Values estimated by a neural network for materials that may not exist (not first-principles results).

Cr3V2NbP3C3 (No. 15) was studied in ML-r2SCAN, where its shear modulus equals 127 GPa.
a CdTe/HgxCd1−xTe (x = 0.25) heterostructure (substrate: CdTe(001)) was studied in ML-HSE06+SOC (remark: this method failed a lab check), where its valence band step from the second layer to the first layer equals -0.14 eV.
Within ML-r2SCAN+rVV10 with HSE06 band edges, Fm-3m PbSe(111) on Fdd2 Sr3As4(110) is found to have a valence band step from the substrate to the film of 0.11 eV.
Zr15Y2La3P20 (No. 31) was studied in ML-r2SCAN, where its bare plasma frequency ω_pl equals 2.92 eV.
Within ML-r2SCAN+rVV10, Pbca PdS2(001) on Fd-3m Si(100), fit 3 (remark: this method failed a lab check) is found to have a work of separation (WoS) of 1.15 J/m^2.
Within ML-r2SCAN, BiAgO2 (No. 12) is found to have an E_f of -0.82 eV atom⁻¹.
Within ML-r2SCAN, a V_Mg⁰ center in Zr4Mg15Y4CaO30 (No. 146) (Mg-rich) is found to have an E_form of 8.19 eV.
Within ML-DD-RSH-CAM, Sn on Zn's site in BeZnSn2As4 (I-4) (remark: further charges may be stable) is found to have an ε(1+/0) − E_v of 1.15 eV.
Within ML-r2SCAN+rVV10, the (110) surface of Tl5AsP4 (Cmc21) is found to have a surface formation energy of 0.39 J/m^2.
Within ML-r2SCAN+rVV10, P63/mcm Ti5Si3(10-10) on Fd-3m ZnAl2S4(100) (remark: this method failed a lab check) is found to have a work of separation (WoS) of 2.59 J/m^2.
Within ML-HSE06, Ca3Nd2Y3O14 (C2/m) (remark: 4f levels left out) is found to have an estimated bandgap energy of 1.24 eV.
Within ML-r2SCAN, the (111) surface of Ba2HoNbO6 (Fm-3m) (remark: 4f levels left out) is found to have a valence band maximum below the vacuum level of 3.19 eV.
LiSiSe2 (No. 2) was studied in ML-r2SCAN, where its E_f equals -0.86 eV atom⁻¹.
Within ML-r2SCAN, Al4DyCa(100) (No. 216) is found to have a work function of 3.13 eV.
MnRb3O3 (No. 167) was studied in ML-HSE06, where its high-frequency dielectric constant equals 3.09.
CsNaGeSn5As6 (P21/m) was studied in ML-r2SCAN, where its r2SCAN-calculated ε_inf equals 10.0.